These calculated values have been blurred a little, so none is exact

monoclinic hafnium dioxide (space group #14), Cu-N pair (Cuᵢ–N(O)) | approximate hybrid DFT (HSE06) | (2+/4+) defect level above the top of the valence band: 0.48 eV